Surrogate-model predictions for real and hypothetical materials (not calculations):

With ML-r2SCAN, we obtain for a dilute Cu solute in Mo (Im-3m) an enthalpy of solution from the pure element of 1.1 eV.

Calculations on N on Zn's site in Sr2ZnN2 (I4/mmm) (in the growth that favours it most) with ML-r2SCAN with HSE06 band edges (remark: further charges may be stable) yield a midgap formation energy of 1.4 eV.

With ML-HSE06 with spin-orbit coupling where it matters, averaged at 300 K, over all directions, we obtain for monoclinic CuAl3P2Po2 (No. 14) an avg. m_h* at the HSE06 level of 0.4 m_e.

With ML-r2SCAN+rVV10, we obtain for a (100)-oriented surface of monoclinic KPu(C2O4)F (No. 14) (from the bulk band edges) an ionisation energy of 4.2 eV.